# Estimates from a network trained on simulations (not simulated directly)

trigonal YSiGePt5 (#147)
functional: ML-DFT (r2SCAN)
shear modulus μ: 52 GPa

triclinic Sn6Ag12GaZn2Mg15 (#2)
functional: ML-DFT (r2SCAN)
shear modulus μ: 24 GPa